Rough figures, taken from calculations and perturbed at random.

The segregation energy from bulk Si0.5Ge0.5 obtained with approximate DFT (r2SCAN) for interstitial Cu at the Si0.5Ge0.5/Si(110) interface (0.6×10¹⁴ atoms/cm²) (remark: the alloy is an ordered stand-in) is -0.22 eV.
What does approximate DFT (r2SCAN) give for the segregation energy from bulk Si0.5Ge0.5 of lead substituted for germanium or silicon at the interface of Si0.5Ge0.5 grown on Si(111) (1.95×10¹⁴ atoms/cm²) (remark: the alloy is an ordered stand-in)? about -0.1 eV.
The predicted segregation energy from bulk InP for a substitutional Zn impurity (Al or In site) at the In0.5Al0.5As/InP(001) interface (1.43×10¹⁴ atoms/cm²), using approximate DFT (r2SCAN), is about -0.07 eV.
Turning to interstitial Li at the Si/Si0.75Ge0.25(001) interface (0.83×10¹⁴ atoms/cm²) (remark: the alloy is an ordered stand-in), the approximate DFT (r2SCAN) segregation energy from bulk Si amounts to 0.0 eV.
When interfacial As-site Te in the Al0.25Ga0.75As/GaAs(001) heterostructure (1.56×10¹⁴ atoms/cm²) is treated with approximate hybrid DFT (HSE06), the segregation energy from bulk Al0.25Ga0.75As is about -0.1 eV.
The segregation energy from bulk GaN for H as an interstitial at the interface of Al0.25Ga0.75N on GaN(0001) (2.85×10¹⁴ per cm²), according to approximate hybrid DFT (HSE06), is about 0.00 eV.
For P in place of Ge or Si at the interface of Si0.5Ge0.5 on Si(001) (0.84×10¹⁴ per cm²) (remark: the alloy is an ordered stand-in), the approximate DFT (r2SCAN) segregation energy from bulk Si is about 0.03 eV.
Our approximate DFT (r2SCAN) estimate of the segregation energy from bulk Si0.5Ge0.5 for aluminum substituted for germanium or silicon at the interface of Si0.5Ge0.5 grown on Si(111) (0.65×10¹⁴ atoms/cm²) (remark: the alloy is an ordered stand-in) is about 0.1 eV.
Modelling Bi substituting for Ge or Si at the Ge/Si(110) heterointerface (1.59×10¹⁴ atoms/cm²) with approximate DFT (r2SCAN), one finds that the segregation energy from bulk Si is 0.00 eV.
Result for an interfacial Cd impurity occupying the Al, Ga or In site in the In0.5Al0.5As-on-In0.5Ga0.5As(001) heterostructure (0.72×10¹⁴ atoms/cm²), approximate DFT (r2SCAN) level, segregation energy from bulk In0.5Ga0.5As: 0.0 eV.
If approximate DFT (r2SCAN) is used for interstitial O at the GaAs/Ge(001) interface (1.55×10¹⁴ atoms/cm²) (remark: a nearly equal site gives another shift), the resulting segregation energy from bulk GaAs is -0.57 eV.
The approximate DFT (r2SCAN) prediction for the segregation energy from bulk Si0.5Ge0.5 of antimony substituted for germanium or silicon at the interface of Si0.5Ge0.5 grown on Si(111) (1.95×10¹⁴ atoms/cm²) (remark: the alloy is an ordered stand-in) is about -0.14 eV.
Here the segregation energy from bulk Si for carbon substituted for germanium or silicon at the interface of Si0.5Ge0.5 grown on Si(111) (1.95×10¹⁴ atoms/cm²) (remark: the alloy is an ordered stand-in) is given by approximate DFT (r2SCAN) as about -0.1 eV.
